Estimates from a network trained on simulations for possibly hypothetical materials (not first-principles results).

formula; symmetry; case; method; electron work function [eV]
Ga2Co3Cu2BiP2(21-30) slab; P63/mmc; -; ML-r2SCAN meta-GGA; 4.53
FeRh8(301) slab; I4/mmm; -; ML-r2SCAN meta-GGA; 5.06
Sr2Zr3Co2O7(112) slab; I4cm; -; ML-r2SCAN meta-GGA; 2.74
ordered Ag2Se2.5S0.5(010) slab; Pmmn; -; ML-r2SCAN meta-GGA; 5.14
Ti8PdAu3(105) slab; P4/mmm; -; ML-r2SCAN meta-GGA; 4.19
YHf21Si3Ag2Ge2; P2/m; (010) surface; ML-r2SCAN meta-GGA; 3.70
Zr2Nb2C3O(20-25) slab; R-3m; -; ML-r2SCAN meta-GGA; 3.19
Yb2PtGe6(001) slab; Amm2; -; ML-r2SCAN meta-GGA; 4.51
Ca3CoN(110) slab; Pm-3m; -; ML-r2SCAN meta-GGA; 2.59
Ta5Sb4; I4/m; (100) surface; ML-r2SCAN meta-GGA; 4.39
SrCeIr4Si4(001) slab; P4/mmm; -; ML-r2SCAN meta-GGA; 1.81
MoGe2; I4/mcm; (001) surface; ML-DFT (PBEsol); 4.49